Wherever a method is named below, the value is a machine-learned estimate of what it would give, not a calculation or measurement. Some random noise has been added.

We report the ML-predicted r2SCAN+rVV10 relaxed adhesion energy (work per area to split the interface, minimized over which surface keeps the impurity) for a layer of Ag(111) on a substrate of Ta-terminated TaB₂(0001) (aluminium diboride type) with B impurities at 1.0e15 cm⁻² sandwiched between them (remark: this method has passed no lab check, and failed one on pairs that react) as 3.2 J m-2.
Within the ML-predicted r2SCAN+rVV10 approximation, the work of separation for the Cr(110)/ZrN(110) (rock salt type) boundary decorated with 1.1e15 H atoms per square centimetre (remark: this method has passed no lab check, and failed one on pairs that react) takes the value 2.4 J m-2.
Going by ML-predicted HSE06, the E_bind for neutral pair from neutral constituents (positive = bound) for Cu on Si's site next to O on C's site in 4H-SiC (P63mc) should be 4.6 eV.
Going by ML-predicted r2SCAN, the relaxed interfacial work of separation for Pd(001) on IrO₂(110) (rutile type) with 7.0 atoms of N per square nanometre between them (remark: not checked against measurements) should be 1.5 J m-2.
Method: ML-predicted r2SCAN; property: solute segregation energy (energy with the dopant at its preferred interface site less that with it in the semiconductor); structure: the HfO₁.₂₂N₀.₅₂/SiGe(100) heterointerface hosting S at an interstitial site (remark: an idealized interface; a learned potential made the glass); value: -1.80 eV.
[ML-predicted r2SCAN] The work of separation after relaxation for the Ni(111)-on-AlN(101̄0) (wurtzite type) interface carrying 7.3 atoms of Al per square nanometre (remark: not checked against measurements) is 2.4 J m-2.
The ML-predicted HSE06 functional places the binding energy of the complex (energy released on pairing) for neutral defects for Ga_{Si}-Mn_{i} in zircon (ZrSiO4) at about 5.3 eV.
The table lists the ML-predicted HSE06 binding energy (positive if they attract) (between neutral defects) for a pair made of F at an interstitial site and Mo at an interstitial site in diamond-cubic germanium as 0.93 eV.
This section concerns the Hf_{i}–N_{i} pair in h-boron nitride, whose binding energy E_b for neutral pair from neutral constituents (energy released on pairing) in ML-predicted HSE06 is 4.3 eV.
Next is a Co interstitial defect adjacent to a Sc interstitial defect in Al1 As1, where ML-predicted HSE06 puts the binding energy (positive if they attract) (between neutral defects) at about 1.5 eV.
For the binding energy (positive if they attract) (between neutral defects) for a nearest-neighbor $\mathrm{Zr_{Ge}}$–$\mathrm{Pt_{i}}$ pair in zincblende SiGe (compositionally ordered alloy), the ML-predicted HSE06 value is 2.5 eV.
The predicted incremental interstitial binding energy for diamond-cubic Ge containing one Cl atom in an interstitial position attached to a cluster of two Bi substituted next to a vacancy (remark: all defects neutral), using ML-predicted HSE06, is 2.6 eV.
The ML-predicted r2SCAN interfacial segregation energy for an extra Ta atom between lattice sites at the interface that Ge(110) forms with Lu₃Si₅ (AlB2 type with ordered vacancies) (remark: an idealized interface) is -1.99 eV.
